Learned estimates of DFT results for possibly hypothetical materials.

We ran ML-r2SCAN with HSE06's shift on glassy Nb–Te–Se (6 at.% Nb, 28 at.% Te and 66 at.% Se) (remark: a learned potential made the glass; this method failed a lab check) and found that its predicted Tauc-plot optical bandgap is 0.90 eV.